A fitted model's guesses for materials that may not exist (not calculations).

an ML model of the study of adsorption in HSE06+D4 (starting from r²SCAN's structures) predicts that the (010) surface of MgSiMoN4 (Pca21) has an E_ads(O) from HSE06+D4 of 1.7 eV. ML-r²SCAN gives the (10-14) surface of Fe2Co4GaSi (R-3m) an electron work function of 4.4 eV. ML-r²SCAN gives the (010) surface of Al2Cd(PO4)2·2H2O (P-1) an ionization potential (IP) of 7.1 eV. ML-HSE06 predicts that La18Mg4Ru2C3O3 (Fm-3m) has a predicted E_gap of 0.0 eV. ML-r²SCAN+U predicts that CaCuMg2F8 (Cmmm) has a mh of 22 m_0. ML-r²SCAN+rVV10 predicts that La5Si2Sb2 (Cmce) has an E_f of -1.1 eV/atom. ML-r²SCAN+rVV10 predicts that non-crystalline Zr0.93B0.07O0.469N0.997 (remark: a learned potential made the glass) has a modulus of elasticity in tension of 151 GPa. ML-r²SCAN+rVV10 predicts that In2GaAl14N17 (Pmmn) has a shear modulus μ of 119 GPa. ML-r²SCAN+rVV10 with HSE06 band edges predicts that a substitutional K impurity at the Ba site (KBa) in Ba3SbN (P63/mmc) (in the growth that favours it most) (remark: further charges may be stable) has a midgap formation energy of 0.4 eV. ML-r²SCAN predicts that O3FeGe2 (Ibam) has a plasma energy of 1.5 eV. ML-LDA predicts that the (111) surface plane of Cu5Au (Cmmm) has an electron work function of 5.0 eV. ML-HSE06 predicts that Ga5P3O3 (Cmc21) has an electronic dielectric constant of 5.9. ML-HSE06 gives the (001) surface plane of InAl4P5 (Imm2) (from the bulk band edges) an ionization potential (IP) of 5.7 eV. ML-r²SCAN predicts that the (110) surface plane of La2C2Te (C2/c) has an electron work function of 3.0 eV. ML-r²SCAN+rVV10 gives BiAc4Te3 (I4/mmm) a plasma energy of 4.2 eV. ML-HSE06 + SOC gives In0.125Al0.6875Ga0.1875P0.625Sb0.375/In0.25Ga0.75As on GaAs(001) (remark: this method failed a lab check) a ΔEv (In0.125Al0.6875Ga0.1875P0.625Sb0.375 relative to In0.25Ga0.75As) of 0.0 eV. ML-r²SCAN gives CdTi on amorphous Al2O3 (remark: a learned potential made the glass) a W_sep (unrelaxed) of 1.2 J/m2. ML-r²SCAN predicts that CaAl2Ga9 (P6/mmm) has a shear modulus μ of 10 GPa. ML-r²SCAN+rVV10 with HSE06 band edges predicts that hexagonal ScAl3C3(0001) covered by cubic SrTl(111) (remark: this method failed a lab check) has a φBn of 0.4 eV. ML-r²SCAN predicts that the (100) surface of Lu2V3Sn4 (Pnma) has a surface formation energy of 1.3 J/m2. ML-r²SCAN gives Y2Cu3AlGe4 (P-4m2) a predicted E_gap of 0.0 eV. ML-r²SCAN gives a neutral vacancy on the Te sublattice (VTe) in Fr2SiTe5 (P-3m1) (Te-rich) an E_form of 0.6 eV. ML-r²SCAN gives Yb2PtGe6 (Amm2) a plasma energy of 3.7 eV. ML-r²SCAN+rVV10 predicts that a rhombohedral Ni3S2(10-11)/orthorhombic MoO3(100) junction (remark: this method failed a lab check) has a separation work of 0.6 J/m2.